At the ML-r²SCAN+rVV10 level, C$_3$H$_{15}$W$_3$N$_3$S$_4$ in P$\bar{1}$, no. 2 shows an effective hole mass of 6.0 m_0. According to ML-r²SCAN+rVV10, Pna21 BeSiN2(100) on Pnma Ca2Ge(001) (remark: this method failed a lab check) has a work of separation (WoS) of 1.92 J/m^2. According to ML-r²SCAN+rVV10, the CaBi$_2$F$_8$(20$\bar{1}$) surface in C2/m, no. 12 (from the bulk band edges) has an IP of 7.88 eV. According to ML-RPBE, the Mn$_2$ZnCo$_{18}$P$_{12}$(101) surface in P$\bar{4}$2m, no. 111 has a RPBE-calculated adsorption energy E$_{ads}$ for CO of -1.70 eV. According to ML-r²SCAN+rVV10, the Pd$_5$S$_2$(111) surface in C2/c, no. 15 has a WF of 5.09 eV. According to ML-r²SCAN, Nb5Co3 in Cmmm has a shear modulus of 69 GPa. According to ML-r²SCAN, crystalline Mo$_3$Ni on top of a-ZrO$_2$ (remark: a learned potential made the glass; this method failed a lab check) has an effective work function of 4.01 eV. At the ML-r²SCAN+rVV10 level, Pr$_2$NiSb$_2$ in I$\bar{4}$2d, no. 122 shows an incompressibility of 77 GPa.